# Properties predicted by machine learning (not first-principles results)

formula; symmetry; case; method; site-exchange energy for two neighboring atoms [eV]
Pb2Fe2O5; Pnma; Pb and Fe on each other's sites, charge: 0; ML-r²SCAN+U; 1.90
LaYAl7Cr16C10; P6/mmm; Al and Cr on each other's sites, charge: 0; ML-r2SCAN; 1.33
La2ZnAl7; P4mm; Al and La on each other's sites, charge: 0; ML-r2SCAN; 2.96
BeZnBi2; I4/mmm; Bi and Zn on each other's sites, charge: 0; ML-r²SCAN+rVV10; 1.80